Machine-learning estimates, not calculations

Crystal & Method & Remark & Result \\
\hline
TaC (100) [Fm-3m]/ZnP$_2$ (001) [P4$_3$2$_1$2] junction & ML-r2SCAN+rVV10 & this method failed a lab check: work of separation & work of separation (WoS) 0.9 J/m² \\
Im-3m K(110) on P-3m1 Mg3Nb6O11(11-20) & ML-r2SCAN+rVV10 & this method failed a lab check: work of separation & work of separation (WoS) 1.1 J/m² \\
Na(110) on MgAl2O4(001) (spinel structure) & ML-r2SCAN+rVV10 & this method failed a lab check: a work of adhesion's change between two substrates & interfacial cleavage energy 0.4 J/m² \\
V$_3$B$_2$ (100) [P4/mbm]/SnO$_2$ (110) [P4$_2$/mnm] junction & ML-r2SCAN+rVV10 & this method failed a lab check: work of separation & work of separation (WoS) 2.7 J/m² \\
YIr$_2$ (111) [Fd-3m]/GeO$_2$ (100) [P4$_2$/mnm] junction & ML-r2SCAN+rVV10 & this method failed a lab check: work of separation & work of separation (WoS) 2.3 J/m² \\
Ta$_2$AlC (0001) [P6$_3$/mmc]/ZrPtGe (001) [Pnma] junction & ML-r2SCAN+rVV10 & - & work of separation (WoS) 4.4 J/m² \\
P21/m Ta2Se3(10-1) on Fm-3m YN(100) & ML-r2SCAN+rVV10 & this method failed a lab check: work of separation & work of separation (WoS) 0.8 J/m² \\
NiS (11-20) [R3m]/TbMg (100) [Pm-3m] junction & ML-r2SCAN+rVV10 & - & work of separation (WoS) 3.8 J/m² \\
Cmcm TiSi2(010) on R-3c Ni3C(11-23) & ML-r2SCAN+rVV10 & - & work of separation (WoS) 4.5 J/m² \\
PtTe (0001) [R-3m]/Zr$_2$Ni (110) [I4/mcm] junction & ML-r2SCAN+rVV10 & - & work of separation (WoS) 2.4 J/m² \\
CoGa (110) [Pm-3m]/TlBiS$_2$ (10-14) [R-3m] junction & ML-r2SCAN+rVV10 & this method failed a lab check: work of separation & work of separation (WoS) 1.4 J/m² \\
Fm-3m Pd(111) on P63mc CdS(0001)A & ML-r2SCAN+rVV10 & this method failed a lab check: work of separation & work of separation (WoS) 1.8 J/m² \\
CuS (0001) [P6$_3$/mmc]/Al$_2$TiO$_5$ (011) [Cmcm] junction & ML-r2SCAN+rVV10 & this method failed a lab check: work of separation & work of separation (WoS) 0.6 J/m² \\
Mo$_3$Ga (111) [Pm-3n]/Fe (110) [Im-3m] junction & ML-r2SCAN+rVV10 & - & work of separation (WoS) 4.6 J/m² \\
PrMg (110) [Pm-3m]/AgI (110) [F-43m] junction & ML-r2SCAN+rVV10 & this method failed a lab check: work of separation & work of separation (WoS) 1.3 J/m² \\
Cmmm Nb5B6(010) on I-42d CdSiAs2(110) & ML-r2SCAN+rVV10 & this method failed a lab check: work of separation & work of separation (WoS) 3 J/m² \\
NbRu (101) [P4/mmm]/Ni$_5$Ge$_3$ (100) [C2] junction & ML-r2SCAN+rVV10 & - & work of separation (WoS) 4.4 J/m² \\
YPtSb (110) [F-43m]/CuInSe$_2$ (110) [I-42d] junction & ML-r2SCAN+rVV10 & - & work of separation (WoS) 1.2 J/m² \\
SrAg$_5$ (11-21) [P6/mmm]/LaRu$_2$ (111) [Fd-3m] junction & ML-r2SCAN+rVV10 & - & work of separation (WoS) 2.1 J/m² \\
Fm-3m Pt(100) on P4/mmm CuAu(101) & ML-r2SCAN+rVV10 & - & work of separation (WoS) 3.5 J/m² \\
Ir(111) on AlN(11−20) (wurtzite structure) & ML-r2SCAN+rVV10 & this method failed its lab check & interfacial cleavage energy 2.4 J/m² \\
ZrMo$_2$ (100) [Fd-3m]/PtIn$_2$ (111) [Fm-3m] junction & ML-r2SCAN+rVV10 & - & work of separation (WoS) 3.1 J/m² \\
NbGe$_2$ (10-10) [P6$_2$22]/Ga$_2$Se$_3$ (010) [Cc] junction & ML-r2SCAN+rVV10 & this method failed a lab check: work of separation & work of separation (WoS) 1.4 J/m² \\
Bi (01-12) [R-3m]/Nb$_5$N$_6$ (10-10) [P6$_3$/mcm] junction & ML-r2SCAN+rVV10 & - & work of separation (WoS) 2 J/m² \\